Properties predicted by machine learning for materials that may not exist:

With ML-DFT (r2SCAN), we obtain for rhombohedral Al₃RhO₆ in R3, No. 146 an electron band mass of 3 m_0.
With ML-DFT (r2SCAN), we obtain for monoclinic GeIr₃As₂ in P2₁/m, No. 11 a rigidity modulus of 83 GPa.
Calculations on tetragonal Sr₃Ca₉Ti₈Te₂₈ in I4/mmm, No. 139 with ML-hybrid DFT (HSE06) yield a formation energy of -1.3 eV per atom.
With ML-r2SCAN+U, we obtain for monoclinic Li₃Al₂NbO₆ in C2/m, No. 12 a formation energy of -2.8 eV per atom.
Calculations on trigonal Sm₂Al₄B₂Mo₃Os₃Ru in P3, No. 143 with ML-DFT (PBEsol) (remark: 4f levels left out) yield a predicted band-gap energy of 0.0 eV.
Calculations on cubic Mg₃CaSe₄ in P-43m, No. 215 with ML-r2SCAN+rVV10 yield a mean linear CTE at 300 K of 5 ppm/°C.
With ML-DFT (r2SCAN), we obtain for cubic Li₂HgCl₄ in Fd-3m, No. 227 (at 300 K) an isotopically pure lattice thermal conductivity of 0.8 W/(m·K).
Calculations on crystalline PdW in contact with a-HfO₂, interfacial oxygen 2 nm⁻² with ML-DFT (r2SCAN) (remark: a learned potential made the glass) yield a work of separation W_sep without relaxation of 2.7 J/m^2.
Calculations on melt-quenched amorphous SiO₂–CaO–MgO (60 mol% SiO₂, 33 mol% CaO, 7 mol% MgO) with ML-r2SCAN+rVV10 (remark: a learned potential made the glass) yield a tensile modulus of 72 GPa.
With ML-r2SCAN with HSE06 band edges, we obtain for interstitial N in Hf9Th3B4N20 in P-1 (remark: further charges may be stable) an acceptor level (0/−) above Ev of 1.0 eV.
With ML-DFT (r2SCAN), we obtain for orthorhombic CaAlGaO₄ in Ama2, No. 40 a mh* of 4 m_0.
With ML-r2SCAN+rVV10, we obtain for monolayer α-In2Se3 (octahedral In down) on Ni(100) an ideal work of separation (unrelaxed) of 4.3 J/m^2.